These calculated values have been blurred a little, so none is exact.

Property: segregation energy E_seg from the GaAs interior; system: the P-on-As substitutional defect at the interface of In0.25Ga0.75As on (001)-oriented GaAs (1.56×10¹⁴ per cm²); approximate HSE06 value: about -0.03 eV.
If approximate r2SCAN is used for F_i at the In0.5Al0.5P/In0.5Ga0.5P(001) heterointerface (1.55×10¹⁴ per cm²), the resulting segregation energy E_seg from the In0.5Ga0.5P interior is -0.60 eV.
We report the approximate r2SCAN segregation energy E_seg from the GaAs interior for Sn in place of Al or Ga at the interface of AlAs on GaAs(001) (1.56×10¹⁴ per cm²) as about -0.05 eV.
According to approximate r2SCAN, the interfacial segregation energy (Si bulk reference) for the Ge/Si(110) heterostructure with an interfacial Ge or Si atom replaced by S (0.8×10¹⁴ per cm²) equals about -0.20 eV.
Property: segregation energy E_seg from the In0.25Ga0.75As interior; system: the N-on-As substitutional defect at the interface of In0.25Ga0.75As on (001)-oriented GaAs (0.78×10¹⁴ per cm²); approximate r2SCAN value: 0.0 eV.
Applied to Se substituting for Ge or Si at the Si/Si0.75Ge0.25(001) interface (1.66×10¹⁴ per cm²) (remark: the alloy is an ordered stand-in), approximate r2SCAN gives the interfacial segregation energy (Si bulk reference) as 0.0 eV.
Within the approximate r2SCAN approximation, the interfacial segregation energy (Si bulk reference) for Mg in place of Ge or Si at the interface of Si0.75Ge0.25 on Si(110) (1.19×10¹⁴ per cm²) (remark: another sort of site lies lower; the alloy is an ordered stand-in) takes the value about -0.2 eV.
As for substitutional Mg on the Al or Ga site at the Al0.5Ga0.5As/GaAs(001) heterointerface (1.56×10¹⁴ per cm²), the segregation energy E_seg from the GaAs interior with approximate HSE06 comes out at 0.0 eV.
Approximate HSE06 segregation energy E_seg from the AlAs interior for substitutional Mg on the Al or Ga site at the AlAs/GaAs(001) heterointerface (1.56×10¹⁴ per cm²): about -0.08 eV.
Going by approximate r2SCAN, the segregation energy E_seg from the GaAs interior for substitutional S on the As or P site at the In0.5Ga0.5P/GaAs(001) heterointerface (1.56×10¹⁴ per cm²) should be -0.2 eV.
For a system consisting of the Te-on-As substitutional defect at the interface of In0.5Al0.5As on (001)-oriented In0.5Ga0.5As (0.72×10¹⁴ per cm²), the approximate r2SCAN segregation energy E_seg from the In0.5Al0.5As interior is -0.2 eV.
[approximate r2SCAN] The segregation energy E_seg from the GaAs interior for the O-on-As substitutional defect at the interface of AlAs on (001)-oriented GaAs (1.56×10¹⁴ per cm²) (remark: a nearly equal site gives another shift) is -1.02 eV.
The table lists the approximate HSE06 segregation energy E_seg from the GaN interior for the S-on-N substitutional defect at the interface of Al0.25Ga0.75N on (0001)-oriented GaN (2.85×10¹⁴ per cm²) as about -0.01 eV.
When Cu_i at the Al0.5Ga0.5As/GaAs(001) heterointerface (1.56×10¹⁴ per cm²) is treated with approximate HSE06, the segregation energy E_seg from the GaAs interior is -0.2 eV.
This section concerns the Te-on-As substitutional defect at the interface of In0.5Al0.5As on (001)-oriented In0.5Ga0.5As (1.44×10¹⁴ per cm²), whose segregation energy E_seg from the In0.5Al0.5As interior in approximate r2SCAN is -0.2 eV.
The value we adopt for the approximate r2SCAN segregation energy E_seg from the GaN interior of substitutional Al on the Ga or In site at the In0.25Ga0.75N/GaN(0001) heterointerface (2.85×10¹⁴ per cm²) is about -0.13 eV.
For In in place of Al or Ga at the interface of Al0.25Ga0.75N on GaN(0001) (2.85×10¹⁴ per cm²), approximate HSE06 gives the segregation energy E_seg from the GaN interior as -0.02 eV.
